ML estimates for materials that may not exist.

ML-r²SCAN+rVV10 gives W (110)/MoO2 (010) (remark: this method failed a lab check) a work of separation of 3.2 J/m2.

ML-r²SCAN+rVV10 predicts that Pmmn CuTe (001) covered by P21/m TiS3 (10-1) (remark: this method failed a lab check) has a work of separation of 0.3 J/m2.

ML-r²SCAN predicts that Na2Nd3Se6 [C2/m] has a ρ(300 K) of 92 μΩ·cm.

ML-r²SCAN gives Rb2La2S3 [R-3m] a bare plasma frequency ω_pl of 2.0 eV.

ML-r²SCAN+rVV10 predicts that F-43m ZnS (110) covered by I4/mmm Bi2O2Te (101), lattice match 4 (remark: this method failed a lab check) has a work of separation of 0.4 J/m2.

ML-r²SCAN with HSE06's shift gives amorphous Zr15.6Ta9.3La8.3O66.8 (remark: a learned potential made the glass; this method failed a lab check) an estimated optical band gap E_g from the Tauc plot of 5.0 eV.

ML-r²SCAN with HSE06 band edges predicts that the LaGa2/GaSb (100) interface (remark: this method failed a lab check) has a φ_Bn of 0.1 eV.

ML-r²SCAN gives PbSn2Te3 [P-3m1] a bulk modulus B of 41 GPa.

ML-r²SCAN gives Hf2LiZn3 [Amm2] a bulk modulus B of 100 GPa.

ML-HSE predicts that SmYO2BrCl [P3m1] (remark: 4f levels left out) has an estimated E_g of 5.2 eV.

ML-r²SCAN+rVV10 with HSE06 band edges predicts that R-3m SrCN2(01-12) on C2/m SrBi2O4(100) has a VBO (SrCN2 relative to SrBi2O4) of 0.5 eV.

ML-PBEsol+U gives MnPSe3 [C2/m] a high-frequency relative permittivity of 8.0.

ML-r²SCAN+rVV10 predicts that BaSnTe2 [P21/c] has a modulus of elasticity in shear of 11 GPa.

ML-r²SCAN with HSE06 band edges predicts that the point defect O(Sb) in titanium cobalt antimonide [F-43m] (remark: further charges may be stable) has an acceptor level (0/-) above E_v of 0.8 eV.

ML-r²SCAN+D3 gives amorphous Si22Se64Te14 (remark: a learned potential made the glass) an E_form of -0.2 eV/atom.

ML-r²SCAN gives the (111) surface of LaO [Fm-3m] a γ_surf of 1.2 J/m2.

ML-r²SCAN+rVV10 with HSE06 band edges gives Pnma PdGe(011) on Pnnm FeP2(010) (remark: this method failed a lab check) a φ_Bn of 0.3 eV.

ML-HSE06 with spin–orbit coupling predicts that the junction between Ga0.625Al0.375N and In0.125Al0.4375Ga0.4375N, coherently strained to (0001)-oriented In0.1875Ga0.8125N (remark: this method failed a lab check) has a CBO (In0.125Al0.4375Ga0.4375N relative to Al0.375Ga0.625N) of -0.2 eV.

ML-HSE06 with spin–orbit coupling predicts that the junction between ZnTe0.75Se0.25 and MgS0.1875Se0.75Te0.0625, coherently strained to (001)-oriented AlP0.0625Sb0.9375 (remark: this method failed a lab check) has a VBO (ZnSe0.25Te0.75 relative to MgS0.1875Se0.75Te0.0625) of 1.3 eV.

ML-r²SCAN predicts that the (001) surface of IrAuFe4 [P4/mmm] has a work function φ of 4.8 eV.

ML-r²SCAN+rVV10 gives CuPd(110) on SrF2(110) (fluorite structure) (remark: this method failed a lab check) a work of separation of 0.6 J/m2.

ML-r²SCAN predicts that Hf-doped Rh at 450 K has a GB segregation free energy of -0.4 eV.

ML-r²SCAN gives an amorphous SiO2–HfO2 dielectric stack incorporating a layer of W–U–O with cation fractions of 75% W and 25% U (remark: a learned potential made the glass; this method failed a lab check; the HfO2 is largely crystalline) a Vth change of -0.23 V.

ML-r²SCAN gives a Hf3Ge(100) slab [Pm-3m] a γ_surf of 1.8 J/m2.